| Crystal | Symmetry | Case | Functional | Remark | Result |
|---|---|---|---|---|---|
| Cs2TlBr3F3 | Pm | at T = 300 K | ML-r2SCAN | - | k_L (no isotope scattering) 0.37 W/mK |
| ZrTi2VN2 | R3m | - | ML-r2SCAN | - | shear modulus 112 GPa |
| GaP(110) covered by Ag(100) | - | - | ML-r²SCAN+rVV10 with HSE06 band edges | this method failed a lab check | φ_Bn 1.36 eV |
| V3Pt3WSe6S8(0001) surface | P-3 | - | ML-RPBE | - | E_ads(H) from RPBE -0.03 eV |